ML estimates for materials that may not exist

NaBaAlTeO₆ (Fdd2, No. 43) was studied in ML-DFT-r2SCAN, where its shear elastic modulus equals 75 GPa.
Within ML-r2SCAN+rVV10, amorphous W55Se45 (remark: a learned potential made the glass) is found to have a formation energy per atom of -0.07 eV atom⁻¹.
a CoSi (110) [P2₁3]/NbB (001) [Cmcm] stack, fit 2 was studied in ML-r2SCAN+rVV10 (remark: this method failed a lab check), where its interfacial work of separation equals 3.90 J/m2.
Within ML-r2SCAN+rVV10, I4/mmm TiAl3(112) on I-42d ZnSnSb2(100) (remark: this method failed a lab check) is found to have an interfacial work of separation of 1.39 J/m2.
Within ML-r2SCAN+U, Sr₄ZnO₅ (P-1, No. 2) is found to have a K0 of 90 GPa.
Within an ML model of the study of adsorption in HSE06+D4 (starting from r2SCAN's structures), the PtCu (101) surface (P4/mmm, No. 123) is found to have a HSE06+D4 adsorption energy of sulfur of -1.68 eV.
orthorhombic zinc metasilicate pyroxene was studied in ML-DFT-r2SCAN, where its electronic contribution to the dielectric constant from r2SCAN equals 2.97.
Within ML-r2SCAN with HSE06 band edges, Mn incorporated on the Sc sublattice (Mn_Sc) in scandium sesquitelluride (Sc₂Te₃) (Fddd, No. 70) (in the growth limit that most favours this defect) (remark: further charges may be stable) is found to have an E_form (EF at midgap) of 0.16 eV.
Hg0.0625Zn0.125Cd0.8125S0.5Se0.1875Te0.3125/AlSb on InAs(110) was studied in ML-HSE06 with spin–orbit coupling (remark: this method failed a lab check), where its conduction band discontinuity ΔEc (positive if higher in AlSb) equals 1.11 eV.
Within ML-DFT-r2SCAN, Si–Ta–Mg–O glass (25.5 at.% Si, 5.6 at.% Ta, 2 at.% Mg and 66.9 at.% O) (remark: a learned potential made the glass) is found to have a formation energy per atom of -2.91 eV atom⁻¹.
Within an ML model of the study of adsorption in HSE06+D4 (starting from r2SCAN's structures), the BaSrInGaO₅ (11-21) surface (P6₃/mmc, No. 194) is found to have a HSE06+D4 adsorption energy of fluorine of -0.38 eV.
Within ML-r2SCAN+rVV10 with HSE06 band edges, TlCl (110) [Pm-3m] on top of HfGeTe₄ (010) [Cmc2₁] is found to have a valence band discontinuity ΔEv (positive if higher in TlCl) of -1.30 eV.
Cd5Te4Se (P3m1) was studied in ML-r2SCAN+rVV10, where its ΔHf equals -0.55 eV atom⁻¹.
Within ML-r2SCAN+rVV10 with HSE06 band edges, MoS₂ (0001) [P6₃/mmc] on top of CuInS₂ (101) [I-42d], fit 2 is found to have a valence band discontinuity ΔEv (positive if higher in MoS₂) of 0.07 eV.
Within ML-DFT-r2SCAN, non-crystalline NiHfScB (atomic ratio Ni:Hf:Sc:B = 64:13:6:17) (remark: a learned potential made the glass) is found to have a mass density (ρ) of 9.37 g/cm3.
The (11-20) surface of PdZrTe2 (P3m1) was studied in ML-r2SCAN+rVV10, where its ionization energy equals 4.76 eV.
Within ML-DFT-r2SCAN, a neutral N monovacancy (V_N) in Co₄GaN₅ (I-4, No. 82) (under nitrogen-rich conditions) is found to have a defect formation enthalpy ΔHf of 0.81 eV.
The (102) surface of Cd2MgSnSe4 (I-42m) (from the bulk band edges) was studied in ML-DFT-r2SCAN, where its ionization energy equals 5.19 eV.
Within ML-DFT-r2SCAN, KZn₃Au₂ (P6/mmm, No. 191) is found to have a shear elastic modulus of 21.4 GPa.
Within ML-DFT-r2SCAN, Na₂Ba₂O₃ (R-3m, No. 166) (300 K) is found to have a monoisotopic lattice thermal conductivity of 2.46 W m-1 K-1.
Te–Sr–O–N glass (32.5 at.% Te, 6.6 at.% Sr, 39.6 at.% O and 21.3 at.% N) was studied in an ML model of a learned potential, where its mass density (ρ) equals 4.69 g/cm3.
Within ML-DFT-HSE06, Zn incorporated on the In sublattice (Zn_In) in ordered In₀.₅Al₀.₅Sb (R3m, No. 160) (remark: further charges may be stable) is found to have a (0/+) thermodynamic transition level above the valence band edge of 0.01 eV.
the LuS₂ (100) surface (C2/m, No. 12) (from the bulk band edges) was studied in ML-DFT-HSE06, where its ionization energy equals 6.39 eV.
La and Bi on each other's sites in LaBiZn (I4/mmm, No. 139) (charge: 0) was studied in ML-DFT-r2SCAN, where its total energy change on exchanging the positions of two nearby atoms equals 2.94 eV.
Within ML-r2SCAN+U+rVV10, RbYCoCl6 (P312) is found to have an effective mass of electrons of 40 m₀.
Ca₂HfSiO₆ (P2₁/c, No. 14) (300 K) was studied in ML-DFT-r2SCAN, where its monoisotopic lattice thermal conductivity equals 6.1 W m-1 K-1.
Within ML-r2SCAN+rVV10 with HSE06 band edges, a Sn (100) [I4₁/amd]/GeSe (100) [Pnma] stack (remark: this method failed a lab check) is found to have an electron barrier height of 0.69 eV.
Within ML-r2SCAN with HSE06 band edges, Y on Ca's site in Ca3Ga2P4 (C2/c) (remark: further charges may be stable) is found to have a (0/+) thermodynamic transition level above the valence band edge of 1.54 eV.
NaY₅W₁₂O₃₂ (C2/c, No. 15) was studied in ML-DFT-HSE06, where its predicted VBM–CBM gap equals 2.01 eV.
amorphous Ta59Ba20Ga11Si10 oxide was studied in ML-r2SCAN+rVV10 (remark: a learned potential made the glass), where its formation energy per atom equals -3.04 eV atom⁻¹.
GeS monolayer on a Pt (111) electrode was studied in ML-r2SCAN+rVV10 with HSE06 band edges (remark: this method failed a lab check), where its electron barrier height equals 1.17 eV.
Na₂MgSnS₄ (I-42m, No. 121) was studied in ML-DFT-r2SCAN, where its electronic contribution to the dielectric constant from r2SCAN equals 4.27.